Estimated by a model fitted to DFT

Q: What does ML-r²SCAN+rVV10 give for a cubic CoSi (100)/orthorhombic Ba2In2O5 (100) stack (remark: this method failed a lab check: work of separation)?
A: The W_sep is 2.38 J m⁻².

Task: estimate the ML-r²SCAN+rVV10 result for a hexagonal Mo2GaC (10-12)/hexagonal Ti2AlN (10-10) stack.
Answer: W_sep 3.36 J m⁻²

Q: What does ML-r²SCAN+rVV10 give for a cubic HfN (100)/hexagonal Mo2GaC (10-12) stack?
A: The W_sep is 2.65 J m⁻².

Task: estimate the ML-r²SCAN+rVV10 result for a rhombohedral GeTe (11-20)/orthorhombic FeSe2 (101) stack.
Answer: W_sep 0.5 J m⁻²

Task: estimate the ML-r²SCAN+rVV10 result for an orthorhombic Nb2C (100)/trigonal Pr2O3 (0001) stack (remark: this method failed a lab check: work of separation).
Answer: W_sep 1.85 J m⁻²

Q: What does ML-r²SCAN+rVV10 give for a rhombohedral Pd20Te7 (11-20)/hexagonal Hf (10-10) stack?
A: The W_sep is 4.24 J m⁻².

Task: estimate the ML-r²SCAN+rVV10 result for a hexagonal Y5Ge3 (10-10)/orthorhombic FeAl3Si2 (110) stack.
Answer: W_sep 2.47 J m⁻²

Task: estimate the ML-r²SCAN+rVV10 result for a trigonal AlAsO4 (0001)/cubic Na2Te (111) stack.
Answer: W_sep 1.09 J m⁻²

Q: What does ML-r²SCAN+rVV10 give for an orthorhombic NbB (001)/cubic YNiBi (110) stack (remark: this method failed a lab check: work of separation)?
A: The W_sep is 2.68 J m⁻².

Task: estimate the ML-r²SCAN+rVV10 result for Fm-3m Cs2TeBr6(100) on P21/c ZnAs2(100).
Answer: W_sep 0.28 J m⁻²

Q: What does ML-r²SCAN+rVV10 give for a tetragonal Ta3B2 (110)/rhombohedral ZnTiO3 (0001) stack (remark: this method failed a lab check: work of separation)?
A: The W_sep is 2.31 J m⁻².

Task: estimate the ML-r²SCAN+rVV10 result for a cubic HoS (100)/orthorhombic LaFeO3 (100) stack (remark: this method failed a lab check: work of separation).
Answer: W_sep 1.55 J m⁻²

Q: What does ML-r²SCAN+rVV10 give for Pmmn Ag3Sn(100) on Fm-3m NaBr(110) (remark: this method failed a lab check: work of separation)?
A: The W_sep is 0.39 J m⁻².

Task: estimate the ML-r²SCAN+rVV10 result for a monoclinic Al2O3 (100)/cubic TiPtGe (110) stack.
Answer: W_sep 0.94 J m⁻²

Task: estimate the ML-r²SCAN+rVV10 result for a rhombohedral RbErS2 (0001)/orthorhombic Ba2ZnSb2 (011) stack.
Answer: W_sep 0.27 J m⁻²

Q: What does ML-r²SCAN+rVV10 give for an orthorhombic YGe (111)/tetragonal CdGeAs2 (100) stack (remark: this method failed a lab check: work of separation)?
A: The W_sep is 1.35 J m⁻².

Task: estimate the ML-r²SCAN+rVV10 result for P63/mmc Mg(0001) on Ibam Ba2ZnSb2(110) (remark: this method failed a lab check: work of separation).
Answer: W_sep 0.52 J m⁻²

Task: estimate the ML-r²SCAN+rVV10 result for a tetragonal Cu2HgSiTe4 (001)/cubic LiI (100) stack.
Answer: W_sep 0.38 J m⁻²

Q: What does ML-r²SCAN+rVV10 give for Mg (0001)/WSi2 (101) (remark: this method has passed no lab check, and failed one on pairs that react)?
A: The W_sep is 2.09 J m⁻².

Q: What does ML-r²SCAN+rVV10 give for a hexagonal Ti (0001)/orthorhombic MgNb2O6 (010) stack (remark: this method failed a lab check: work of separation)?
A: The W_sep is 3.18 J m⁻².

Task: estimate the ML-r²SCAN+rVV10 result for P21/m TaSe3(001) on P21/m HfTe3(001).
Answer: W_sep 0.3 J m⁻²

Task: estimate the ML-r²SCAN+rVV10 result for a tetragonal TiAl3 (112)/cubic Nb3Te (110) stack.
Answer: W_sep 4.2 J m⁻²

Q: What does ML-r²SCAN+rVV10 give for a cubic ZrB12 (100)/cubic YRh2 (100) stack?
A: The W_sep is 4.19 J m⁻².

Q: What does ML-r²SCAN+rVV10 give for a cubic C (111)/orthorhombic SiSe2 (100) stack?
A: The W_sep is 1.35 J m⁻².